Estimated by a model fitted to DFT

Compound & Symmetry & Case & Method & Result \\
\hline
β-gallium sesquioxide & C2/m & Re on the Ga site adjacent to Sc on the Ga site & ML-HSE & pairing energy (Re$_{Ga}^{3+}$ + Sc$_{Ga}^{0}$ -> (Re$_{Ga}$-Sc$_{Ga}$)$^{3+}$, isolated defects minus complex) -0.03 eV \\
bixbyite yttrium sesquioxide & Ia-3 & interstitial S (S$_{i}$) diffusion, -2 charge state & surrogate HSE & migration barrier 1.7 eV \\
α-quartz germanium(IV) oxide & P3$_1$21 & Ag on the Ge site adjacent to Ca on the Ge site & ML-HSE & pairing energy (Ag$_{Ge}^{0}$ + Ca$_{Ge}^{0}$ -> (Ag$_{Ge}$-Ca$_{Ge}$)$^{0}$, isolated defects minus complex) 2.17 eV \\
InGaZnO4 & P2/m & Al migration by the interstitial mechanism, ordered crystalline, charge +1 & surrogate r²SCAN & migration barrier 1.22 eV \\